Approximate values from a learned model for known or invented materials

interface between crystalline TaC and amorphous Al$_{2}$O$_{3}$ / ML-DFT-r2SCAN (remark: a learned potential made the glass; this method failed a lab check) / metal gate effective work function: 3.80 eV
interface between crystalline Tc$_{3}$Ta and amorphous Al$_{2}$O$_{3}$ / ML-DFT-r2SCAN (remark: a learned potential made the glass; this method failed a lab check) / metal gate effective work function: 4.37 eV
Pt3Cr on amorphous Al2O3 with 2 O/nm² between them / ML-DFT-r2SCAN (remark: a learned potential made the glass; this method failed a lab check) / metal gate effective work function: 5.38 eV
MoBa on amorphous Al2O3 / ML-DFT-r2SCAN (remark: a learned potential made the glass; this method failed a lab check) / metal gate effective work function: 3.30 eV
interface between crystalline Ni$_{3}$Ti and amorphous ZrO$_{2}$ / ML-DFT-r2SCAN (remark: a learned potential made the glass; this method failed a lab check) / metal gate effective work function: 3.95 eV
interface between PdTi and amorphous ZrO$_{2}$, with 2 O/nm² at the interface / ML-DFT-r2SCAN (remark: a learned potential made the glass; this method failed a lab check) / metal gate effective work function: 3.82 eV
interface between crystalline HfVN$_{2}$ and amorphous Al$_{2}$O$_{3}$, with 7 O/nm² at the interface / ML-DFT-r2SCAN (remark: a learned potential made the glass; this method failed a lab check) / metal gate effective work function: 5.14 eV
interface between Mo$_{3}$Ag and amorphous Al$_{2}$O$_{3}$ / ML-DFT-r2SCAN (remark: a learned potential made the glass; this method failed a lab check) / metal gate effective work function: 3.99 eV
crystalline MoRu on amorphous HfO2 with 2 O/nm² between them / ML-DFT-r2SCAN (remark: a learned potential made the glass; this method failed a lab check) / metal gate effective work function: 4.40 eV
interface between In$_{3}$Mo and amorphous HfO$_{2}$ / ML-DFT-r2SCAN (remark: a learned potential made the glass; this method failed a lab check) / metal gate effective work function: 3.98 eV
AlCr on amorphous ZrO2 / ML-DFT-r2SCAN (remark: a learned potential made the glass; this method failed a lab check) / metal gate effective work function: 3.65 eV
interface between Al$_{3}$Os and amorphous HfO$_{2}$ / ML-DFT-r2SCAN (remark: a learned potential made the glass; this method failed a lab check) / metal gate effective work function: 3.51 eV